Surrogate-model predictions

When Pnnm PtGe2(010) on P63/mmc Cd(10-11) is calculated with ML-predicted r²SCAN+rVV10, the ideal work of separation is 1.57 J m-2.

We ran ML-predicted r²SCAN+rVV10 on Pm-3m FeRh(110) on Pbca ZnAs(100) (remark: this method failed a lab check: work of separation) and found that its ideal work of separation is 1.9 J m-2.

When cubic LaMg(100) with a hexagonal YB$_{2}$(11$\bar{2}$0) overlayer is calculated with ML-predicted r²SCAN+rVV10, the ideal work of separation is 2.29 J m-2.

We ran ML-predicted r²SCAN+rVV10 on tetragonal K$_{2}$UO$_{4}$(001) with a hexagonal Co(0001) overlayer (remark: this method failed a lab check: work of separation) and found that its ideal work of separation is 0.44 J m-2.

When tetragonal Nb$_{3}$B$_{2}$(110) with a CrB-type TaB(001) overlayer is calculated with ML-predicted r²SCAN+rVV10, the ideal work of separation is 5.96 J m-2.

We ran ML-predicted r²SCAN+rVV10 on rock-salt NdSb(100) with a tetragonal Hf$_{3}$Te$_{2}$(001) overlayer and found that its ideal work of separation is 0.41 J m-2.

We ran ML-predicted r²SCAN+rVV10 on trigonal SrMg$_{2}$Sb$_{2}$(0001) with a rhombohedral RbPrSe$_{2}$(10$\bar{1}$1) overlayer and found that its ideal work of separation is 0.41 J m-2.

We ran ML-predicted r²SCAN+rVV10 on orthorhombic SrSn(010) with an antifluorite Rh$_{2}$P(111) overlayer and found that its ideal work of separation is 1.58 J m-2.

When R-3m RbHoS2(0001) on Cmcm Ta3N5(001) is calculated with ML-predicted r²SCAN+rVV10, the ideal work of separation is 0.45 J m-2.

We ran ML-predicted r²SCAN+rVV10 on CuPd(110)/andalusite-type Al$_{2}$SiO$_{5}$(101) (remark: this method failed a lab check: a work of adhesion's change between two substrates) and found that its ideal work of separation is 0.82 J m-2.

We ran ML-predicted r²SCAN+rVV10 on monoclinic HfTe$_{3}$(001) with a hexagonal TaSi$_{2}$(10$\bar{1}$0) overlayer and found that its ideal work of separation is 1.49 J m-2.

When skutterudite IrSb$_{3}$(110) with a B2 TiRe(110) overlayer is calculated with ML-predicted r²SCAN+rVV10 (remark: this method failed a lab check: work of separation), the ideal work of separation is 3.13 J m-2.